Estimated by a model fitted to DFT

film of ZrH$_2$(112) on CsICl$_2$(11-20) by ML-estimated r2SCAN+rVV10 (remark: this method failed a lab check: work of separation) → interfacial work of separation 1.8 J m-2
film of ErMg(110) on Sb$_2$Te$_3$(0001) by ML-estimated r2SCAN+rVV10 (remark: this method failed a lab check: work of separation) → interfacial work of separation 1.9 J m-2
film of SrNbO$_3$(010) on Ir(100) by ML-estimated r2SCAN+rVV10 → interfacial work of separation 3.27 J m-2
CoAl(110) on BaWO4(101) (scheelite structure) by ML-estimated r2SCAN+rVV10 (remark: this method failed a lab check: a work of adhesion's change between two substrates) → interfacial work of separation 0.46 J m-2
film of ZrC(100) on Sb$_2$Se$_3$(100) by ML-estimated r2SCAN+rVV10 (remark: this method failed a lab check: work of separation) → interfacial work of separation 0.59 J m-2
film of rhombohedral Al$_2$O$_3$(0001) on SmSI(0001) by ML-estimated r2SCAN+rVV10 → interfacial work of separation 0.47 J m-2
P21/m HfTe3(001) on Pmmn Ag3Sn(100) by ML-estimated r2SCAN+rVV10 → interfacial work of separation 0.74 J m-2
film of LaSe(100) on HfB$_2$(10-11) by ML-estimated r2SCAN+rVV10 → interfacial work of separation 1.62 J m-2